Predictions of a model fitted to DFT.

ML-r²SCAN+rVV10 with HSE06 band edges run on bcc Mo (110)/TiSi2-type RuAl₂ (001) contact (remark: this method failed a lab check) finished: electron barrier height = 0.75 eV
ML-r²SCAN+rVV10 with HSE06 band edges run on P63/mmc Sm(0001) on Fm-3m MgO(100) (remark: this method failed a lab check; 4f levels left out) finished: electron barrier height = 1.95 eV
ML-r²SCAN+rVV10 with HSE06 band edges run on body-centered tetragonal In (001)/cubic RuSi (100) contact, fit 2 (remark: this method failed a lab check) finished: electron barrier height = 0.35 eV
ML-r²SCAN+rVV10 with HSE06 band edges run on I4/mmm SrGa4(112) on R3m GeTe(11-20) (remark: this method failed a lab check) finished: electron barrier height = 0.54 eV
ML-r²SCAN+rVV10 with HSE06 band edges run on δ-NbN (100)/cubic MgSe₂ (100) contact (remark: this method failed a lab check) finished: electron barrier height = 1.18 eV
ML-r²SCAN+rVV10 with HSE06 band edges run on cubic LaZn (110)/monoclinic As₂Se₃ (010) contact (remark: this method failed a lab check) finished: electron barrier height = 1.00 eV
ML-r²SCAN+rVV10 with HSE06 band edges run on fcc Pd (100)/orthorhombic CaSO₄ (001) contact (remark: this method failed a lab check) finished: electron barrier height = 4.33 eV
ML-r²SCAN+rVV10 with HSE06 band edges run on P6/mmm MgB2(0001) on Fm-3m ZrO2(111) (remark: this method failed a lab check) finished: electron barrier height = 0.97 eV
ML-r²SCAN+rVV10 with HSE06 band edges run on fcc Ag (110)/tetragonal Ba₂OTe (001) contact (remark: this method failed a lab check) finished: electron barrier height = 0.54 eV
ML-r²SCAN+rVV10 with HSE06 band edges run on hexagonal Pt₂B (0001)/rhombohedral B (101̄1) contact (remark: this method failed a lab check) finished: electron barrier height = 1.80 eV
ML-r²SCAN+rVV10 with HSE06 band edges run on Pm-3m YZn(100) on C2/m Ga2O3(100) (remark: this method failed a lab check) finished: electron barrier height = -0.09 eV
ML-r²SCAN+rVV10 with HSE06 band edges run on bcc Ta (110)/hexagonal CaAgAs (101̄0) contact (remark: this method failed a lab check) finished: electron barrier height = -0.12 eV
ML-r²SCAN+rVV10 with HSE06 band edges run on CaCu5-type ThIr₅ (112̄1)/cubic InP (110) contact (remark: this method failed a lab check) finished: electron barrier height = 0.30 eV
ML-r²SCAN+rVV10 with HSE06 band edges run on P-3m1 Sb2Te(0001) on Pca21 Bi2MoO6(100) (remark: this method failed a lab check) finished: electron barrier height = 0.25 eV
ML-r²SCAN+rVV10 with HSE06 band edges run on P63/mmc Mg(0001) on Pm-3m BaSnO3(110) (remark: this method failed a lab check) finished: electron barrier height = -0.72 eV
ML-r²SCAN+rVV10 with HSE06 band edges run on hexagonal NbN (101̄0)/cubic MgSe₂ (100) contact (remark: this method failed a lab check) finished: electron barrier height = 2.04 eV
ML-r²SCAN+rVV10 with HSE06 band edges run on cubic FeNi₃ (111)/c-BN (100) contact (remark: this method failed a lab check) finished: electron barrier height = 3.53 eV
ML-r²SCAN+rVV10 with HSE06 band edges run on bcc Cr (100)/monoclinic Ba₃As₁₄ (001) contact (remark: this method failed a lab check) finished: electron barrier height = 1.00 eV
ML-r²SCAN+rVV10 with HSE06 band edges run on hexagonal LaCu₂ (101̄1)/black As (010) contact (remark: this method failed a lab check) finished: electron barrier height = 0.35 eV
ML-r²SCAN+rVV10 with HSE06 band edges run on monoclinic MoO₂ (010)/zinc-blende ZnTe (100) contact (remark: this method failed a lab check) finished: electron barrier height = 1.89 eV
ML-r²SCAN+rVV10 with HSE06 band edges run on orthorhombic BaAg₂ (011)/cubic ZnS (110) contact (remark: this method failed a lab check) finished: electron barrier height = 1.18 eV
ML-r²SCAN+rVV10 with HSE06 band edges run on Cmcm ZrTe5(021) on P63/mmc MgMoN2(10-14) (remark: this method failed a lab check) finished: electron barrier height = 1.10 eV
ML-r²SCAN+rVV10 with HSE06 band edges run on Fd-3m NdMg2(100) on Fd-3m MgAl2O4(100), fit 2 (remark: this method failed a lab check; 4f levels left out) finished: electron barrier height = 2.29 eV
ML-r²SCAN+rVV10 with HSE06 band edges run on cubic YZn (100)/tetragonal PbTiO₃ (100) contact (remark: this method failed a lab check) finished: electron barrier height = 0.18 eV